ML-DFT (r2SCAN) predicts that Li$_{2}$C$_{2}$ (lithium carbide) [P6$_{3}$/mmc, hexagonal] has an enthalpy of formation of 0.0 eV per atom.

ML-r2SCAN+rVV10 with HSE06 band edges gives ZrS$_{3}$ monolayer supported on Ti$_{2}$CCl$_{2}$ (remark: this method failed a lab check) an n-type Schottky barrier of 0.2 eV.

ML-r2SCAN+U predicts that Zn$_{3}$Cr$_{4}$(PO$_{4}$)$_{6}$ [P$\bar{1}$, triclinic] has a m$_{h}$* of 11 m_e.

ML-DFT (r2SCAN) gives AlTiMoB$_{6}$ [P6mm, hexagonal] an estimated VBM–CBM gap of 0.0 eV.

ML-DD-RSH-CAM predicts that Se vacancy in WSeS [R3m] (remark: further charges may be stable) has a transition level ε(0/-1) measured from the VBM of 1.0 eV.

ML-r2SCAN on a learned potential's paths predicts that Ni diffusion via vacancies in NiPdSi [P4/nmm, tetragonal] (path: the easiest) has a migration barrier E$_{m}$ of 1.7 eV.

ML-DFT (r2SCAN) predicts that Sc$_{4}$RhZn$_{2}$Ir [R$\bar{3}$m, rhombohedral] has an incompressibility of 116 GPa.

ML-DFT (r2SCAN) gives Sr$_{3}$Mn(CN)$_{3}$ [P6$_{3}$/m, hexagonal] (at 300 K) a k$_{L}$ (no isotope scattering) of 2.2 W/m·K.

ML-DFT (r2SCAN) gives C$_{19}$H$_{15}$O$_{2}$P [P$\bar{1}$, triclinic] (remark: without LO-TO splitting) an ω$_{max}$(Γ) of 3205 cm^-1.

ML-DFT (r2SCAN) gives the (1 3 2) facet of Sc$_{6}$IrAg$_{5}$ [Cmmm, orthorhombic] a work function φ of 3.6 eV.

ML-DFT (r2SCAN) predicts that MgZr$_{5}$Ru$_{6}$ [Immm, orthorhombic] has an estimated VBM–CBM gap of 0.0 eV.

an ML model of a dielectric-dependent hybrid with spin–orbit coupling gives the β-(Al$_{0.25}$Ga$_{0.75}$)$_{2}$O$_{3}$/β-(In$_{0.25}$Ga$_{0.75}$)$_{2}$O$_{3}$ heterojunction, pseudomorphic on β-Ga$_{2}$O$_{3}$(001) (remark: this method failed a lab check) a conduction-band edge of the second layer above that of the first layer of -0.7 eV.

ML-r2SCAN+rVV10 gives amorphous Zn–Ge–In–O (24.1 at.% Zn, 13.1 at.% Ge, 5.1 at.% In and 57.8 at.% O) (remark: a learned potential made the glass) a formation energy E$_{f}$ of -1.7 eV per atom.

ML-r2SCAN+rVV10 with HSE06 band edges predicts that the TmAu(110)/AgAlTe$_{2}$(101) interface (remark: this method failed a lab check; 4f levels left out) has an n-type Schottky barrier of 0.8 eV.

ML-r2SCAN+rVV10 gives P63/mmc Ta2AlC(0001) on Fm-3m La(100) (remark: this method failed a lab check) a W$_{sep}$ of 2.8 J m⁻².

ML-r2SCAN, quasi-harmonic to first order predicts that V$_{3}$Cr$_{3}$InSn [Ia$\bar{3}$, cubic] has a mean linear thermal expansion coefficient at 300 K from r2SCAN of 13 10⁻⁶/K.